Machine-learning estimates, not calculations

crystal & theory & remark & interface separation energy [J/m²] \\
\hline
CuZn(110)/Y$_2$SiO$_5$(−111) & ML-estimated r2SCAN+rVV10 & this method failed a lab check: a work of adhesion's change between two substrates & 1 \\